Machine-learning estimates for real and hypothetical materials (not simulated directly).

ML-r²SCAN predicts that a dilute Si dopant in manganese metal (#213) has a dissolution energy from the elemental solute of -0.84 eV.
ML-r²SCAN predicts that a dilute Cu dopant in hafnium (#191) has a dissolution energy from the elemental solute of 0.66 eV.
ML-r²SCAN predicts that a dilute Mn dopant in aluminum (#194) has a dissolution energy from the elemental solute of -0.52 eV.
ML-r²SCAN predicts that a dilute Fe dopant in A15 tungsten has a dissolution energy from the elemental solute of 0.68 eV.
ML-r²SCAN predicts that a dilute Sb solute in Ti (P6/mmm) has a dissolution energy from the elemental solute of -1.33 eV.
ML-r²SCAN predicts that a dilute Sc dopant in iridium (#225) has a dissolution energy from the elemental solute of -2.41 eV.
ML-r2SCAN+rVV10 predicts that a dilute Mo solute in Sb (R-3m) has a dissolution energy from the elemental solute of 2.26 eV.
ML-r2SCAN+rVV10 gives a dilute Sn dopant in carbon (#194) a dissolution energy from the elemental solute of 7.28 eV.
ML-r²SCAN predicts that a dilute Os dopant in iron (#225) has a dissolution energy from the elemental solute of 0.43 eV.
ML-r²SCAN predicts that a dilute Au dopant in metallic rhodium has a dissolution energy from the elemental solute of 0.79 eV.
ML-r²SCAN predicts that a dilute Nb dopant in ruthenium metal (#194) has a dissolution energy from the elemental solute of -0.55 eV.
ML-r²SCAN predicts that a dilute Hf dopant in elemental silver has a dissolution energy from the elemental solute of 0.55 eV.
ML-r2SCAN+rVV10 predicts that a dilute Al dopant in bismuth-II has a dissolution energy from the elemental solute of 0.59 eV.
ML-r²SCAN gives a dilute Pd solute in Y (Im-3m) a dissolution energy from the elemental solute of -1.14 eV.
ML-r²SCAN gives a dilute Ti dopant in palladium a dissolution energy from the elemental solute of -3.23 eV.
ML-r²SCAN predicts that a dilute Al solute in Sn (Fd-3m) has a dissolution energy from the elemental solute of 0.39 eV.
ML-r²SCAN predicts that a dilute Ca solute in Pt (Fm-3m) has a dissolution energy from the elemental solute of -2.30 eV.
ML-r²SCAN gives a dilute Al dopant in gold (#229) a dissolution energy from the elemental solute of -0.86 eV.